# Properties predicted by machine learning for known or invented materials

Q: What does ML-r2SCAN meta-GGA give for ErY$_2$CuO$_6$ (P1) (remark: without LO-TO splitting)?
A: The ω$_{max}$(Γ) is 617 cm-1.